Sc2BiPt2Zr (Ibam, #72) by ML-r2SCAN → estimated band gap 0.0 eV
Sc2Sn2O5 (P4bm, #100) by ML-r2SCAN+rVV10 → estimated band gap 1.3 eV
Ba4LaMg5 (P4/mmm, #123) by ML-r2SCAN → estimated band gap 0.0 eV
Ba2Al2Ga2CuGe2Pt (Cmmm, #65) by ML-r2SCAN → estimated band gap 0.0 eV
ordered ZnGe0.5Si0.5P2 (I-4, #82) by ML-r2SCAN → estimated band gap 1.4 eV
Ti3CrIn3Pd4Ru3 (P3m1) by ML-r2SCAN → estimated band gap 0.0 eV
CaNi2O4 (P-1) by ML-r2SCAN+U → estimated band gap 0.6 eV
Nd4SiGe2Te12 (P6_3mc, #186) by ML-r2SCAN (remark: 4f levels left out) → estimated band gap 0.3 eV
Rb4Cu6O5 (P-62c, #190) by ML-r2SCAN+U → estimated band gap 1.8 eV
Ba2LuNbO6 (P2_1/c, #14) by ML-r2SCAN → estimated band gap 3.5 eV
Ba4Ta2WO12 (R3m, #160) by ML-r2SCANh → estimated band gap 4.2 eV
MgV2Pt9 (P4/mmm, #123) by ML-r2SCAN → estimated band gap 0.0 eV
Nb4GeSe8 (P6_3mc, #186) by ML-r2SCAN+rVV10 → estimated band gap 0.0 eV
Zn2HgF6 (R3, #146) by ML-r2SCAN+U → estimated band gap 2.7 eV
K2Fe3HO6 (I-4, #82) by ML-r2SCAN → estimated band gap 2.1 eV
Y2MnCoGePO10 (P-1) by ML-r2SCAN+U → estimated band gap 2.3 eV